Neural-network predictions for real and hypothetical materials (not simulated directly)

Compound	Symmetry	System	Theory	Remark	Result
LaZn2AlSi	Imm2	(100) surface	ML-DFT-r2SCAN	-	surface energy per unit area 1.10 J m-2
P-6m2 MoP(10-10) on R-3c GaF3(11-20), fit 2	-	-	ML-r2SCAN+rVV10 with HSE06 band edges	this method failed a lab check	electron Schottky barrier 1.55 eV